Estimated by a model fitted to DFT

HfO<sub>2</sub> in No. 29, Ti at the Hf position next to Mn in an interstitial position (Ti<sub>Hf</sub>–Mn<sub>i</sub>); ML-HSE06; binding energy (positive if they attract) (Ti_Hf(-2) + Mn_i(-2) → Ti_Hf–Mn_i(-4)) -0.03 eV